Surrogate-model predictions

Task: estimate the ML-HSE06 result for a complex of Sn on the Al site and a Zr atom occupying an Al site in corundum (Al2O3).
Answer: pair binding energy for a Fermi level at the conduction band's bottom 1.04 eV